Machine-learning estimates, not calculations

We ran ML-estimated HSE06 hybrid DFT on a pair made of substitutional Li and a native Si interstitial in Si (remark: shallow levels aren't counted) and found that its (2+/+) CTL above the VBM is 0.13 eV.
We ran ML-HSE06 hybrid DFT on a pair made of Br at the As position and an interstitial Mn atom in AlAs and found that its complex binding energy (positive if bound) for Br_As•• + Mnᵢ• ⇌ (Br_As–Mnᵢ)••• is -0.59 eV.